Machine-learning estimates (not first-principles results)

With ML-r2SCAN, we obtain for Co2 In6 O1 (space group No. 36) a plasma frequency of 2.39 eV.